Task: estimate the ML-r2SCAN meta-GGA result for Mg₃CoSb₂I₃ in No. 189.
Answer: shear modulus of elasticity 12 GPa

Task: estimate the ML-HSE06 hybrid DFT result for BaAl₂GeO₆ in No. 5.
Answer: clamped-ion dielectric permittivity ε(∞) 2.7

Q: What does an ML model of a learned potential give for amorphous Si₀.₈₃Sc₀.₁₁Ti₀.₀₆O₁.₀₅₅N₀.₅₉₃?
A: The ρ is 2.7 g/cm3.

Q: What does ML-r2SCAN+rVV10 give for Ba2PdSb3 in Fmmm?
A: The plasma energy ħω_p is 2.4 eV.

Task: estimate the ML-r2SCAN meta-GGA result for amorphous Ge₂₂Si₄₇Se₃₁ (remark: a learned potential made the glass).
Answer: static dielectric constant ε_0 13

Q: What does ML-r2SCAN+rVV10 give for PtSi (101) [Pnma] with a Ti₃O (0001) [P-31c] overlayer, coincidence cell 3 (remark: this method failed a lab check)?
A: The work of separation (WoS) is 4.5 J m⁻².

Q: What does ML-r2SCAN+rVV10 with HSE06 band edges give for the Al (100) [Fm-3m]/BiAlO₃ (11-20) [R3c] interface (remark: this method failed a lab check)?
A: The n-type barrier height is 0.5 eV.

Q: What does ML-r2SCAN meta-GGA give for Ba₁₆O₁₅S in No. 229?
A: The shear modulus of elasticity is 37 GPa.